Q: What does ML-r²SCAN give for In₇Hf₃ (No. 12)?
A: The interband ε2 (5 eV) is 9.9.

Q: What does ML-r²SCAN give for ZnCu₂Zr₈ (No. 71)?
A: The interband ε2 (2 eV) is 23.7.

Task: estimate the ML-r²SCAN+rVV10 result for K₃AtBr₂ (No. 164).
Answer: electron mass (in the ab plane) 0.36 m_e

Task: estimate the ML-r²SCAN result for InSi (Cmcm).
Answer: permittivity at 633 nm (ε2) 28.0

Q: What does ML-r²SCAN give for N₄PtSi (No. 124)?
A: The Poisson ratio is 0.284.

Q: What does ML-r²SCAN+U give for orthorhombic perovskite CoYO₃?
A: The Young's modulus is 283 GPa.

Task: estimate the ML-r²SCAN result for Ni₄TaY₃ (No. 123).
Answer: interband ε2 (0.75 eV) 45.2

Task: estimate the ML-r²SCAN result for IrMoRe₇AlTa₂ (No. 123).
Answer: reflectance (dip in reflectance) 54.4 %

Task: estimate the ML-r²SCAN result for BaScIr2 (P4/mmm).
Answer: least unscreened plasma energy over polarisations 4.60 eV

Task: estimate the ML-r²SCAN result for AuKFe₂ (No. 47).
Answer: log moment slope with log volume 0.25

Task: estimate the ML-r²SCAN result for Ta₂BaS₆ (No. 147).
Answer: estimated least direct gap 1.60 eV

Q: What does ML-r²SCAN give for GaCu₂Ba₂ (No. 71)?
A: The plasmonic quality −ε1/ε2 at 633 nm is 0.34.